{"formula": "orthorhombic Ba4GaTaS8", "sg": "Cmmm", "xc": "ML-r2SCAN shifted to the HSE06 gap", "predicted absorption onset energy minus bandgap [eV]": 0.295}
{"formula": "MgHf2O5", "sg": "C2/m", "xc": "ML-r2SCAN shifted to the HSE06 gap", "predicted absorption onset energy minus bandgap [eV]": 0.421}
{"formula": "triclinic Ga14H15N5O", "sg": "P-1", "xc": "ML-r2SCAN+rVV10 shifted to the HSE06 gap", "predicted absorption onset energy minus bandgap [eV]": 0.167}
{"formula": "monoclinic MgNi4TePtO10", "sg": "P2", "xc": "ML-r2SCAN+U shifted to the HSE06 gap", "predicted absorption onset energy minus bandgap [eV]": 0.347}
{"formula": "tetragonal BiTlF4", "sg": "I4_1/amd", "xc": "ML-r2SCAN shifted to the HSE06 gap + spin-orbit coupling", "predicted absorption onset energy minus bandgap [eV]": 0.109}
{"formula": "triclinic SrCaZn2Ni2O6", "sg": "P-1", "xc": "ML-r2SCAN shifted to the HSE06 gap", "predicted absorption onset energy minus bandgap [eV]": 0.236}
{"formula": "RbAgSe3", "sg": "P21/c", "xc": "ML-r2SCAN+rVV10 shifted to the HSE06 gap", "predicted absorption onset energy minus bandgap [eV]": 0.227}
{"formula": "triclinic C8H9NO2S", "sg": "P-1", "xc": "ML-r2SCAN+rVV10 shifted to the HSE06 gap", "predicted absorption onset energy minus bandgap [eV]": 0.070}
{"formula": "monoclinic ScFeGe2O7", "sg": "P2_1/c", "xc": "ML-r2SCAN+U shifted to the HSE06 gap", "predicted absorption onset energy minus bandgap [eV]": 0.045}
{"formula": "P2MoO8", "sg": "Cmm2", "xc": "ML-r2SCAN+rVV10 shifted to the HSE06 gap", "predicted absorption onset energy minus bandgap [eV]": 0.277}
{"formula": "monoclinic La2I3Cl3", "sg": "C2", "xc": "ML-r2SCAN+rVV10 shifted to the HSE06 gap", "predicted absorption onset energy minus bandgap [eV]": 0.173}
{"formula": "triclinic C6H5NO5S", "sg": "P-1", "xc": "ML-r2SCAN+rVV10 shifted to the HSE06 gap", "predicted absorption onset energy minus bandgap [eV]": 0.063}